Estimated by a model fitted to DFT

{"compound": "NaTl-type LiGa (100)/cubic Ge (110) stack", "method": "ML-predicted r²SCAN+rVV10", "remark": "this method failed a lab check: work of separation", "work of separation [J m⁻²]": 1.68}
{"compound": "hexagonal TaB2 (10-11)/cubic ErSb (100) stack", "method": "ML-predicted r²SCAN+rVV10", "work of separation [J m⁻²]": 1.73}